Machine-learning estimates, not calculations

Formula & System & Theory & Result \\
\hline
β-Ga2O3 & F on O's site next to interstitial N & ML-estimated HSE06 & binding energy (positive if they attract) (F_O(+1) + N_i(0) → F_O–N_i(+1)) 0.13 eV \\
diamond-cubic Ge & As_Ge-C_i pair & estimated HSE06 & binding energy of the neutral pair 0.71 eV \\